## Mg5TiCu2Cl2O8 (I4/mmm)
ML-r2SCAN and HSE06 results
electronic polarizability α$_{e}$: 23.4 Å³ per formula unit

## Mg$_{3}$Ag$_{8}$Bi$_{4}$Br$_{6}$ (C2/m, no. 12)
ML-r2SCAN+rVV10 results
single-crystal elastic constant C44: 9.1 GPa

## Hg3MnCa2Se6 (C2/m)
ML-r2SCAN+rVV10 and r2SCAN results
mean polar LO phonon energy: 19.1 meV

## Al2SeO6 (P-31m)
ML-r²SCAN results
estimated lowest direct bandgap including spin-orbit interaction: 2.59 eV

## AlCu4Ag5Au4 (I4/mmm)
ML-r²SCAN results
single-crystal elastic constant C33: 150 GPa

## SiRh$_{4}$Pt (F$\bar{4}$3m, no. 216)
ML-r²SCAN results
ν: 0.320

## amorphous silicon lutetium oxide (Lu/(Si+Lu) = 0.09)
ML-r2SCAN with HSE06's shift results
remark: a learned potential made the glass; this method failed a lab check
refractive index n at λ = 633 nm: 1.510

## Mg2In (P63/mmc)
ML-r²SCAN results
phonon zero-point energy E$_{ZP}$: 27.4 meV per atom

## Pd$_{3}$TeO$_{8}$ (Cm, no. 8)
ML-r²SCAN results
conduction-band density-of-states effective mass: 2.31 mₑ

## TiN(001) in contact with La$_{2}$SiO$_{5}$($\bar{1}$01) (X1 oxyorthosilicate structure)
ML-r2SCAN+rVV10 results
remark: this method failed a lab check
wetting angle: 113 degrees

## BaAu$_{2}$NiSn (I$\bar{4}$m2, no. 119)
ML-r²SCAN results
plasma frequency along the direction where it is highest: 4.73 eV

## Lu$_{4}$Al$_{2}$Te$_{9}$ (Pmmm, no. 47)
ML-r²SCAN results
single-crystal elastic constant C33: 61 GPa

## Th$_{4}$Ga$_{6}$Co$_{5}$Sn$_{6}$Rh$_{12}$ (Cmm2, no. 35)
ML-r2SCAN+rVV10 results
magnetic moment per atom: 0.001 μ_B/atom

## Sr$_{6}$Sn$_{2}$NF (Fm$\bar{3}$m, no. 225)
ML-r2SCAN+rVV10 shifted to the HSE06 gap results
lowest photon energy with direct absorption coefficient α$_{dir}$ ≥ 10 μm⁻¹: 1.25 eV

## CsInCdCl6 (P21/c)
ML-r2SCAN+rVV10 shifted to the HSE06 gap results
direct optical absorption coefficient α at λ = 589 nm: 0.0 per μm

## Zr$_{8}$PaHClO$_{12}$ (P1, no. 1)
ML-r²SCAN results
R at λ = 633 nm: 35.9 %